These calculated values have been blurred a little, so none is exact

According to approximate HSE, a Mo–F defect pair (Mo_In–F_i) in bixbyite indium(III) oxide (remark: F_i can rearrange into a lower defect) has a binding energy (positive if they attract) (between neutral defects) of 2.42 eV. According to approximate HSE, an Al–F defect pair (Al_Si–F_O) in zircon-type hafnium silicate (remark: Al_Si–F_O(-2) has rearranged away from the named sites; the host may rearrange around Al_Si–F_O(-2); the host may rearrange around F_O(-1)) has a binding energy (positive if they attract) (Al_Si(-1) + F_O(-1) → Al_Si–F_O(-2)) of -0.35 eV. At the approximate HSE level, a Sn–Li defect pair (Sn_Ge–Li_i) in diamond-cubic germanium shows a binding energy (positive if they attract) (Sn_Ge(0) + Li_i(+1) → Sn_Ge–Li_i(+1)) of -0.04 eV. According to approximate HSE, Zn on In's site next to Zn on In's site in zinc-blende InP (space group F-43m) (remark: the host may rearrange around Zn_In–Zn_In(0)) has a binding energy (positive if they attract) (Zn_In(-1) + Zn_In(-1) + 2 h⁺ → Zn_In–Zn_In(0)) of -0.11 eV. At the approximate HSE level, an Al–vacancy defect pair (Al_La–V_La) in A-lanthana (remark: Al_La–v_La can rearrange into a lower defect) shows a binding energy (positive if they attract) (Fermi level at the conduction band's bottom) of -0.39 eV. According to approximate HSE, a P–Si defect pair (P_Si–Si_N) in β-silicon nitride (remark: P_Si–Si_N(-2) can rearrange into a lower defect; P_Si–Si_N can rearrange into a lower defect) has a binding energy (positive if they attract) (P_Si(-1) + Si_N(-1) → P_Si–Si_N(-2)) of 3.55 eV. According to approximate HSE, a C–Mg defect pair (C_O–Mg_Zr) in monoclinic zirconium dioxide (remark: the host may rearrange around C_O–Mg_Zr(+6); C_O–Mg_Zr(+6) may not be converged; C_O(+6) may not be converged; the host may rearrange around Mg_Zr(+2)) has a binding energy (positive if they attract) (Fermi level at the host's own trapped hole's level) of 1.28 eV. At the approximate HSE level, a Ga–Hf defect pair (Ga_Si–Hf_Si) in α-quartz silica (space group P3221) (remark: Ga_Si–Hf_Si(-1) is lower with its parts further apart) shows a binding energy (positive if they attract) (Ga_Si(-1) + Hf_Si(0) → Ga_Si–Hf_Si(-1)) of -0.18 eV.